# Estimates from a network trained on simulations (not calculations)

Calculations on Mn4Y3Ge4 (011) in No. 71 with ML-DFT (r2SCAN) yield a surface energy per unit area of 1.34 J/m2.
With ML-r²SCAN with HSE06 band edges, we obtain for Ni2P on diamond(110) (remark: this method failed a lab check) an n-type SBH of 4.33 eV.
With ML-DFT (r2SCAN), we obtain for an amorphous SiO2/HfO2 stack with an oxide layer whose cations are 75% gallium and 25% indium (remark: a learned potential made the glass; this method failed a lab check; the HfO2 is largely crystalline) a Vth change of 0.047 V.
Calculations on substitutional gallium on the silicon site (GaSi) in zinc silicate phase IV with an ML model of the study of a defect (r²SCAN, against HSE06's band edges, with one trapped carrier's self-interaction removed) (remark: further charges may be stable) yield a formation energy of the defect with the Fermi level at mid-gap, under growth conditions that favour it of 1.65 eV.